IrSn2 on H-terminated diamond(110)
functional: ML-DFT-r2SCAN
interface energy: 0.0 J/m²

Cd<sub>2</sub>RbCl<sub>5</sub> [No. 2]
functional: ML-DFT-HSE06
predicted band gap: 4.6 eV

Ga<sub>2</sub>ZnIr<sub>2</sub>(100) slab [No. 127]
functional: an ML model of the study of adsorption in HSE06 (starting from r2SCAN's structures)
adsorption energy of H by HSE06: -0.6 eV

PbY<sub>2</sub>Cs<sub>3</sub>I<sub>11</sub> [No. 176]
functional: ML-r2SCAN+rVV10
mean electron effective mass: 1.3 m_e

AgSbF6 [R-3]
functional: ML-DFT-r2SCAN
remark: without LO-TO splitting
highest zone-center phonon frequency: 628 cm-1

Ga<sub>3</sub>CdCa<sub>9</sub>NaAs<sub>10</sub> [No. 12]
functional: ML-r2SCAN and r2SCAN+rVV10
electronic permittivity: 9

non-crystalline Mg<sub>0.39</sub>Si<sub>0.37</sub>Al<sub>0.24</sub>O<sub>1.49</sub>
functional: ML-r2SCAN with HSE06's shift
remark: a learned potential made the glass; this method failed a lab check
predicted Tauc gap: 5.7 eV

non-crystalline Se<sub>23</sub>Te<sub>58</sub>W<sub>19</sub>
functional: ML-r2SCAN with HSE06's shift
remark: a learned potential made the glass; this method failed a lab check
predicted Tauc gap: 1.0 eV

WBaS<sub>3</sub>F<sub>2</sub> [No. 40]
functional: ML-DFT-HSE06
remark: without LO-TO splitting
highest zone-center phonon frequency: 579 cm-1

Hf<sub>3</sub>W/a-ZrO<sub>2</sub> stack
functional: ML-DFT-r2SCAN
remark: a learned potential made the glass; this method failed a lab check
effective work function: 3.7 eV

non-crystalline Si<sub>0.4</sub>Hf<sub>0.37</sub>B<sub>0.23</sub>O<sub>1.885</sub>
functional: ML-r2SCAN+rVV10
remark: a learned potential made the glass
Young's modulus: 74 GPa

MgK<sub>2</sub>I<sub>2</sub>Br<sub>2</sub>(001) slab [No. 139]
functional: ML-DFT-r2SCAN
ionization energy: 6.3 eV

TaPuRa<sub>2</sub>F<sub>11</sub> [No. 71]
functional: ML-DFT-HSE06
predicted band gap: 1.2 eV

ZnCaSrSb<sub>2</sub>(010) slab [No. 36], from the bulk band edges
functional: ML-DFT-HSE06
ionization energy: 2.7 eV

Pd(111) on B-ended ReB2(0001) (rhenium diboride structure)
functional: ML-r2SCAN+rVV10
remark: this method failed a lab check
work of separation: 3.3 J/m²

non-crystalline B–C–H (11 at.% B, 37 at.% C and 52 at.% H, 2.033 g/cm3)
functional: ML-r2SCAN+rVV10
remark: a learned potential made the glass
formation energy: 0.1 eV/atom

C<sub>17</sub>H<sub>20</sub>O<sub>2</sub>(010) slab [No. 2], from the bulk band edges
functional: ML-r2SCAN+rVV10
ionization energy: 5.1 eV

GaSc<sub>4</sub>S<sub>2</sub>(150) slab [No. 63]
functional: ML-DFT-r2SCAN
work function: 3.3 eV

TaPHCl<sub>7</sub> [No. 14], point defect V<sub>Ta</sub><sup>0</sup>, Ta-rich conditions
functional: ML-r2SCAN+rVV10
formation energy: 8.9 eV

Rb2Ge2Te5Ru2Pb2 [P2/m]
functional: ML-DFT-r2SCAN
static dielectric constant: 29

Hf3Rh5 on c-BN(001)
functional: ML-r2SCAN with HSE06 band edges
remark: this method failed a lab check
electron barrier: 3.4 eV

Cu<sub>2</sub>ScTi [No. 99]
functional: ML-DFT-r2SCAN
predicted band gap: 0.0 eV

ZnMn<sub>3</sub>O<sub>13</sub>P<sub>3</sub> [No. 5]
functional: ML-r2SCAN+U
mean electron effective mass: 1.8 m_e

Zn<sub>7</sub>W [No. 225], one tungsten and one zinc atom with their lattice sites swapped, charge: 0
functional: ML-DFT-r2SCAN
energy to exchange two nearby atoms: 1.9 eV

GaCsRb<sub>2</sub>O<sub>3</sub> [No. 12]
functional: ML-r2SCAN+rVV10
formation energy: -1.8 eV/atom

Sc5B6 [R3m]
functional: ML-DFT-r2SCAN
remark: without LO-TO splitting
highest zone-center phonon frequency: 826 cm-1

amorphous Sb51Ta49 oxynitride with 40% N
functional: ML-DFT-r2SCAN
remark: a learned potential made the glass
predicted gap with tail states: 2.2 eV

C<sub>16</sub>H<sub>8</sub>Br<sub>4</sub>I<sub>3</sub>Rh<sub>12</sub> [No. 2]
functional: ML-r2SCAN+rVV10
predicted band gap: 0.0 eV

GaN (100) (F-43m) with a Mo<sub>2</sub>N (001) (I4<sub>1</sub>/amd) overlayer
functional: ML-r2SCAN+rVV10 with HSE06 band edges
remark: this method failed a lab check
electron barrier: 1.2 eV

C20H12La2O4Sn [P-1]
functional: ML-r2SCAN+rVV10
mean electron effective mass: 6 m_e

BiSrNa<sub>3</sub>Cs<sub>4</sub>Te<sub>3</sub> [No. 12]
functional: ML-HSE06+D3
predicted band gap: 1.7 eV

MgV4N5 [I4/m]
functional: ML-DFT (LDA)
bulk modulus: 309 GPa